Surrogate-model predictions

Within surrogate r2SCAN+rVV10, CuGaSe₂(103) on an Ag₂ZnSnS₄(103) substrate is found to have a separation work of 1.39 J/m².
Gd₂BiO₂(103) on a RbLuS₂(101̄4) substrate was studied in surrogate r2SCAN+rVV10 (remark: this method failed a lab check: work of separation), where its separation work equals 1.02 J/m².
Within surrogate r2SCAN+rVV10, ZrS(001) on a Zr₅Si₃(101̄0) substrate is found to have a separation work of 2.24 J/m².
Pd₃Te₂(110) on a TaRu(111) substrate was studied in surrogate r2SCAN+rVV10, where its separation work equals 3.67 J/m².
Hf(101̄1) on a PdCoO₂(011̄2) substrate was studied in surrogate r2SCAN+rVV10, where its separation work equals 4.44 J/m².
Within surrogate r2SCAN+rVV10, MnSb(101̄0) on a BaAg₅(0001) substrate is found to have a separation work of 1.34 J/m².
P63/mmc Hf(0001) on P6/mmm NdGa2(0001) was studied in surrogate r2SCAN+rVV10, where its separation work equals 3.28 J/m².
Within surrogate r2SCAN+rVV10, TiN(001) on an AlN(101̄0) substrate (remark: this method failed its lab check) is found to have an ideal work of separation (W_sep) of 1.62 J/m².
Within surrogate r2SCAN+rVV10, I41/amd YSi2(001) on P63/mmc Co(0001) is found to have a separation work of 3.37 J/m².
YCu₅(101̄0) on an In(110) substrate was studied in surrogate r2SCAN+rVV10, where its separation work equals 2.01 J/m².
Within surrogate r2SCAN+rVV10, CaO(100) on a cubic C(100) substrate is found to have a separation work of 1.79 J/m².
Within surrogate r2SCAN+rVV10, rhombohedral MoS₂(0001) on a Rb₂S(111) substrate is found to have a separation work of 0.26 J/m².
TiAl(101) on ZrC(110) (rock salt structure) was studied in surrogate r2SCAN+rVV10 (remark: this method has passed no lab check, and failed one on pairs that react), where its ideal work of separation (W_sep) equals 3.91 J/m².
Within surrogate r2SCAN+rVV10, R-3 NaBiO3(0001) on P42/mnm NiF2(101) is found to have a separation work of 0.5 J/m².
Within surrogate r2SCAN+rVV10, Fm-3m Pd(110) on I4/mmm Na2HgO2(110) (remark: this method failed a lab check: work of separation) is found to have a separation work of 1.33 J/m².
Ba₃W₂O₉(011̄2) on a Ca₂Si(011) substrate was studied in surrogate r2SCAN+rVV10, where its separation work equals 0.94 J/m².
Within surrogate r2SCAN+rVV10, Ta₂C(011̄1) on a TiSb₂(112) substrate is found to have a separation work of 2.8 J/m².
Within surrogate r2SCAN+rVV10, RuAl(110) on a brookite-type TiO₂(001) substrate (remark: this method failed a lab check: a work of adhesion's change between two substrates) is found to have an ideal work of separation (W_sep) of 1.52 J/m².
ScB₂(101̄1) on a NdPt₂(110) substrate was studied in surrogate r2SCAN+rVV10, where its separation work equals 3.18 J/m².
Fm-3m Au(100) on R3m KBrO3(11-20) was studied in surrogate r2SCAN+rVV10 (remark: this method failed a lab check: work of separation), where its separation work equals 0.54 J/m².
ScPt(110) on a rhombohedral Al₂O₃(011̄2) substrate was studied in surrogate r2SCAN+rVV10 (remark: this method failed a lab check: work of separation), where its separation work equals 2.15 J/m².
Within surrogate r2SCAN+rVV10, I4/m Hf5Te4(110) on I4/mmm Tb2O2Te(102) (remark: this method failed a lab check: work of separation) is found to have a separation work of 1.14 J/m².
Within surrogate r2SCAN+rVV10, In(110) on an Y₂Ge₂O₇(001) substrate (remark: this method failed a lab check: work of separation) is found to have a separation work of 0.73 J/m².
LaVO₄(010) on a rhombohedral BaTiO₃(112̄0) substrate was studied in surrogate r2SCAN+rVV10, where its separation work equals 1.55 J/m².